# Neural-network predictions for real and hypothetical materials (not first-principles results)

When the CsSiTcN$_{4}$ (11$\bar{2}$0) surface (space group P6$_{3}$) is calculated with ML-r²SCAN+rVV10, the valence band maximum below the vacuum level is 4.88 eV.